# Machine-learning estimates for possibly hypothetical materials

ML-r2SCAN with HSE06 band edges predicts that a Mg dopant on a Sc site (MgSc) in CsRbSc₂O₄ (Pc) (in the growth regime where the defect forms most readily) (remark: further charges may be stable) has a formation energy (EF = Eg/2) of -0.01 eV.

an ML model of a dielectric-dependent hybrid + spin-orbit coupling gives BaTiO3/YScO3 on Ba0.5Sr0.5TiO3(001) (remark: this method failed a lab check) a barrier height for electrons going from BaTiO₃ to YScO₃ of 3.24 eV.

ML-r²SCAN predicts that the (110) surface of Mg2TiIn4 (I4/mmm) has a work function φ of 4.00 eV.

ML-r²SCAN gives elpasolite Rb₂NaErF₆ (calculated at 300 K) a kL (no isotope scattering) of 1.12 W/m·K.

ML-r2SCAN+rVV10 with HSE06 band edges gives La₂Zr₂O₇(110)/GdTaO₄(001) (remark: 4f levels left out) a barrier height for holes going from La₂Zr₂O₇ to GdTaO₄ of 0.56 eV.

ML-r²SCAN gives 6H-SiC(0001̄) covered by SrVO₃ an interface energy of -1.83 J/m^2.

ML-r²SCAN predicts that the Sc impurity in HCP Co at T = 450 K has a GB segregation free energy of -0.74 eV.

ML-r²SCAN predicts that the (110) surface of CoV2O6 (I4mm) has a surface formation energy of 0.47 J/m^2.

ML-r²SCAN predicts that TaO2Cl (P4/n) has a shear elastic modulus of 30.4 GPa.

ML-r²SCAN gives Cu₃Ge₃As₃P₄C (Cm) a plasma energy of 1.31 eV.

an ML model of the study of adsorption in HSE06 (starting from r2SCAN's structures) predicts that the (114) surface of Ru2MnAu (I4/mmm) has an adsorption energy E_ads of N at the HSE06 level of -0.80 eV.

ML-r²SCAN predicts that Mg₉In₆Si₃P₂N₁₄ (P2₁) has an optical permittivity ε_opt of 5.54.

ML-r2SCAN with HSE06 band edges gives an interstitial Br atom (Brᵢ) in BaGa₄O₇ (Pmn2₁) (in the growth regime where the defect forms most readily) (remark: further charges may be stable) a formation energy (EF = Eg/2) of 2.57 eV.

ML-r2SCAN+rVV10, from the Fermi surface predicts that La₇In₇Pd₁₀ (Cmce) has a mean free-carrier plasma frequency ωpl of 2.21 eV.

ML-r²SCAN gives MgZn₂SO₂ (P2/c) an optical permittivity ε_opt of 4.18.

ML-HSE06 + spin-orbit coupling gives the GaSb/Al₀.₇₅Ga₀.₂₅Sb interface, coherently strained to (110)-oriented In₀.₄₂₃Ga₀.₅₇₇As (remark: this method failed a lab check) a barrier height for holes going from GaSb to Al₀.₇₅Ga₀.₂₅Sb of 0.33 eV.

ML-r2SCAN+rVV10 gives Pnma SrRuO3(100) on P63/mmc Cd(0001) (remark: this method failed a lab check) a separation work of 1.18 J/m^2.

ML-r²SCAN gives Ca₁₁Au₄In₉ (Cmmm) an estimated band-gap energy of 0.00 eV.

an ML model of a learned potential predicts that amorphous Si0.54Al0.24Sc0.22O0.98N0.53 has a mass density ρm of 2.97 g/cm³.

ML-r2SCAN+rVV10 gives AgTmZnTe₃ (P1̄) (remark: without LO-TO splitting) a highest phonon wavenumber at q = 0 (without LO–TO splitting) of 181 cm^-1.

ML-r²SCAN predicts that SrAgSF (P4/nmm) has an optical permittivity ε_opt of 4.69.

an ML model of a dielectric-dependent hybrid + spin-orbit coupling predicts that the β-Al₁.₂₅Ga₀.₇₅O₃/β-Al₁.₅Ga₀.₅O₃ interface, coherently strained to (2̄01)-oriented β-Ga₂O₃ (remark: this method failed a lab check) has a barrier height for holes going from β-Al₁.₂₅Ga₀.₇₅O₃ to β-Al₁.₅Ga₀.₅O₃ of 0.08 eV.

ML-HSE06 + spin-orbit coupling predicts that the Ge/In₀.₃₇₅Ga₀.₆₂₅P interface, coherently strained to (001)-oriented Si (remark: this method failed a lab check) has a barrier height for electrons going from Ge to In₀.₃₇₅Ga₀.₆₂₅P of 0.07 eV.

ML-r²SCAN gives Ni2ZnTe3 (Cccm) a shear elastic modulus of 17.9 GPa.

ML-r²SCAN gives CaGaGeO₄(OH) (P2₁2₁2₁) a low-frequency dielectric constant of 10.5.

ML-r2SCAN+rVV10 gives P63/mmc Cd(10-10) on C2/m Ga4GeO8(20-1) (remark: this method failed a lab check) a separation work of 0.50 J/m^2.

ML-GGA-PBEsol gives ZrNaSb (P4/nmm) a K0 of 47.8 GPa.

ML-r²SCAN predicts that Ca₆YFe(BO₃)₆ (R3̄) has a low-frequency dielectric constant of 12.5.

ML-r²SCAN gives Ti8C5Te3 (R-3m) a shear elastic modulus of 101 GPa.

ML-r²SCAN gives ScSbO₂(213̄7) (R3̄m) a surface formation energy of 0.70 J/m^2.

ML-r²SCAN predicts that a neutral missing O atom (VO) in TiOSe (P2₁3) (oxygen chemical potential at its upper limit) has a defect formation energy of 4.88 eV.

ML-r2SCAN+U on a learned potential's paths gives O migration by the vacancy mechanism in SrZn4O8 (R-3m) (charge: -2, path: the easiest) an E_mig of 1.07 eV.